Compound & Symmetry & Case & Theory & Remark & Result \\
\hline
SrW2O7 & P21/c & (001) surface, from the bulk band edges & ML-HSE06 & - & ionization potential (IP) 8.4 eV \\
Ca2Y2TaMo6O24 & I-4 & - & ML-r2SCAN+U & without LO-TO splitting & maximum zone-center phonon frequency (no LO-TO splitting) 927 cm^-1 \\
K(110)–MgAl$_{2}$O$_{4}$(001) interface & - & - & ML-r2SCAN+rVV10 & this method failed a lab check & W$_{sep}$ 0.3 J m⁻² \\
Ce$_{21}$Hf$_{2}$Os$_{7}$Rh$_{3}$ & P$\bar{3}$m1 & (0001) surface plane & ML-r2SCAN & - & sulfur adsorption energy calculated with the r²SCAN functional -3.3 eV \\
FeAlF$_{5}$ & Cmcm & (111) surface plane, from the bulk band edges & ML-HSE06 & - & ionization potential (IP) 6.9 eV \\
CdBaTe$_{2}$ & P3m1 & C replacing Te (CTe) & ML-r2SCAN+rVV10 with HSE06 band edges & further charges may be stable & transition level ε(-/0) measured from the VBM 0.9 eV \\
MnCo$_{4}$ & I4/mmm & - & ML-r2SCAN & - & predicted E$_{g}$ 0.0 eV \\
amorphous Si$_{34.28}$Sr$_{0.7}$O$_{56.57}$N$_{8.45}$ & - & - & ML-r2SCAN & a learned potential made the glass & formation energy -2.6 eV/atom \\